Estimates for ideal, clean interfaces

ML-estimated r²SCAN+rVV10 gives Cu3Al(001) (Pmmn) covered by LaNi2(100) (Fd-3m) an ideal work of separation (W_sep) of 2.87 J/m².
ML-estimated r²SCAN+rVV10 gives the Al-terminated Ta2AlC(0001) (211 MAX type)–Cu(111) interface (remark: this method has passed no lab check, and failed one on pairs that react) a separation work of 3.43 J/m².
ML-estimated r²SCAN+rVV10 predicts that SrZrO3(101) (Pnma) covered by Cu3Au(100) (Pm-3m) (remark: this method failed a lab check: work of separation) has an ideal work of separation (W_sep) of 1.47 J/m².
ML-estimated r²SCAN+rVV10 gives Mg(0001) (P63/mmc) covered by LaZn5(0001) (P6/mmm) an ideal work of separation (W_sep) of 2.3 J/m².
ML-estimated r²SCAN+rVV10 gives the B-terminated TiB2(0001) (aluminium diboride type)–Ti(0001) interface (remark: this method has passed no lab check, and failed one on pairs that react) a separation work of 8.33 J/m².
ML-estimated r²SCAN+rVV10 predicts that Zn(0001) on WSi2(101) (molybdenum disilicide structure) (remark: this method has passed no lab check, and failed one on pairs that react) has a separation work of 1.87 J/m².
ML-estimated r²SCAN+rVV10 predicts that I41/a BaWO4(001) on Fm-3m Ba2MgWO6(100) has an ideal work of separation (W_sep) of 1.16 J/m².
ML-estimated r²SCAN+rVV10 predicts that LaH2(111) (Fm-3m) covered by ScB2(11-20) (P6/mmm) has an ideal work of separation (W_sep) of 2.03 J/m².
ML-estimated r²SCAN+rVV10 predicts that CaCrO4(110) (I41/amd) covered by IrO2(101) (P42/mnm) (remark: this method failed a lab check: work of separation) has an ideal work of separation (W_sep) of 1.54 J/m².
ML-estimated r²SCAN+rVV10 predicts that BaPd(010) (Cmcm) covered by NbIr(110) (P4/mmm) has an ideal work of separation (W_sep) of 1.97 J/m².
ML-estimated r²SCAN+rVV10 gives Pm-3m YMg(110) on C2/m Nb2Se(100) an ideal work of separation (W_sep) of 2.1 J/m².
ML-estimated r²SCAN+rVV10 predicts that SiC2N4(110) (Pn-3m) covered by Ru(10-10) (P63/mmc) (remark: this method failed a lab check: work of separation) has an ideal work of separation (W_sep) of 0.89 J/m².
ML-estimated r²SCAN+rVV10 predicts that C(100) (Fd-3m) covered by HoTl(111) (Pm-3m) (remark: this method failed a lab check: work of separation) has an ideal work of separation (W_sep) of 3.28 J/m².
ML-estimated r²SCAN+rVV10 predicts that RuSb2(101) (Pnnm) covered by Mo(100) (Im-3m) (remark: this method failed a lab check: work of separation) has an ideal work of separation (W_sep) of 3.33 J/m².
ML-estimated r²SCAN+rVV10 gives Sb2Te2Se(0001) (R-3m) covered by GeSe(001) (Pnma) an ideal work of separation (W_sep) of 0.24 J/m².
ML-estimated r²SCAN+rVV10 predicts that Sn(101) (I41/amd) covered by MoGe2(100) (Pnma) has an ideal work of separation (W_sep) of 1.99 J/m².